Machine-learning estimates, not calculations

## cubic NbC(100) deposited on rhombohedral HgIn(01-12)
ML-estimated r2SCAN+rVV10 results
interface separation energy: 1.13 J m⁻²

## orthorhombic BaPbO3(121) deposited on cubic TiPtGe(110)
ML-estimated r2SCAN+rVV10 results
interface separation energy: 4.22 J m⁻²